orthorhombic TlNbO₂Br₂ in #38, T = 300 K; ML-r2SCAN; lattice thermal conductivity without isotope scattering: 1.6 W m-1 K-1
monoclinic Ba₃Si₂Hg₄ in #12; ML-r2SCAN; bulk modulus B: 39 GPa
rhombohedral Gd₃LuO₆ (gadolinium lutetium oxide) in #148, T = 300 K; ML-r2SCAN; lattice thermal conductivity without isotope scattering: 11 W m-1 K-1
HfRh/O-terminated diamond(100) metal-semiconductor junction; ML-r2SCAN; interface energy per unit area: -5.4 J/m²
Fm3̄m NdSb(100) on top of P6₃mc CdBr₂(0001) [4H polytype]; ML-r²SCAN+rVV10 (remark: this method failed a lab check); work of interfacial separation: 0.3 J/m²
Ga3Mo5WN9 in P-3m1; ML-r2SCAN; estimated band-gap energy: 0.0 eV
cobaltomenite (CoSeO₃·2H₂O); ML-r²SCAN+U and HSE06; clamped-ion dielectric permittivity ε(∞): 2.9
amorphous Y55Hf28Ge14Ni3 oxide; ML-r²SCAN+rVV10 (remark: a learned potential made the glass); modulus of elasticity: 118 GPa
CsLiMgH4 in P21/m; ML-r2SCAN; valence-band hole effective mass: 1.7 m₀
Mg2BPN4 in P-1; ML-r2SCAN; estimated band-gap energy: 4.1 eV
P4/mbm KAlF₄(001) on top of Fd3̄m Pd₁₃Te₃(100); ML-r²SCAN+rVV10 (remark: this method failed a lab check); work of interfacial separation: 0.3 J/m²
Fm3̄m LiF(100) on top of Fd3̄m TiW(100) [bcc (100)]; ML-r²SCAN+rVV10 (remark: this method failed a lab check); work of interfacial separation: 0.7 J/m²